Values estimated by a neural network (not calculations):

Task: estimate the ML-r2SCAN with HSE06 band edges result for a Cl substitutional on O in BaNiO₂ (Cmcm) (at the allowed chemical potentials that minimize its formation energy) (remark: further charges may be stable).
Answer: formation energy ΔE_f with the Fermi level at the center of the bandgap 2.54 eV

Q: What does ML-r2SCAN+rVV10 give for Ho3GeTe2 (Fddd) (remark: 4f levels left out)?
A: The estimated electronic band gap is 0.00 eV.

Task: estimate the ML-r2SCAN meta-GGA result for Ge₃Nb (Cmcm).
Answer: mean linear CTE at 300 K 9.8 ppm/°C

Task: estimate the ML-HSE06+SOC result for Al0.75Ga0.25As0.9375P0.0625/MgS on GaAs(001) (remark: this method failed a lab check).
Answer: conduction band offset of MgS with respect to Al₀.₇₅Ga₀.₂₅As₀.₉₃₇₅P₀.₀₆₂₅ 0.14 eV

Q: What does ML-r2SCAN+rVV10 with HSE06 band edges give for IrSi(101) [Pnma] on top of Ag₂GeS₃(100) [Cmc2₁] (remark: this method failed a lab check)?
A: The φ_Bn is 0.59 eV.

Q: What does ML-r2SCAN meta-GGA give for Mo₁₁Zr₅ (Pm)?
A: The shear modulus of elasticity is 68 GPa.

Q: What does ML-GGA-PBEsol give for Nb₂Sc₂VZn (P4/mmm)?
A: The enthalpy of formation is -0.01 eV per atom.

Q: What does ML-r2SCAN meta-GGA give for BaGeF6 (I4/mmm)?
A: The hole effective mass m_p* is 4.2 m_0.

Q: What does ML-RPBE give for GePb₃Zr₅ (101̄0) (P6₃/mcm)?
A: The ΔE_ads(OH) at the RPBE level is -1.80 eV.

Q: What does ML-r2SCAN meta-GGA give for CaCu₉Si₂ (R3̄c)?
A: The plasma frequency ω_p is 4.41 eV.

Q: What does ML-r2SCAN, from the Fermi surface give for As₈LaRh₆Ru₂Sr₃ (P2₁/m)?
A: The average unscreened plasma frequency is 2.68 eV.

Q: What does ML-r2SCAN meta-GGA give for Ho4Ni10Ge21 (C2/m)?
A: The enthalpy of formation is -0.39 eV per atom.

Q: What does ML-r2SCAN meta-GGA give for Tl4TeSe5 (P-1)?
A: The lattice contribution to the thermal conductivity at 300 K (directional average, single isotope per element, r2SCAN + BTE) is 0.312 W m⁻¹ K⁻¹.

Task: estimate the ML-r2SCAN+rVV10 result for C₁₅H₁₉NO₅ (P1̄).
Answer: hole effective mass m_p* 10.5 m_0

Q: What does ML-r2SCAN with HSE06 band edges give for a Pb substitutional on Si in Fe₄SiTa₂Zn (P4/mmm) (remark: further charges may be stable)?
A: The (+1/0) thermodynamic transition level above the valence band edge is 0.53 eV.

Q: What does ML-r2SCAN with HSE06 band edges give for the ScCu₂Ga/GaN(101̄0) contact (remark: this method failed a lab check)?
A: The φ_Bn is 0.75 eV.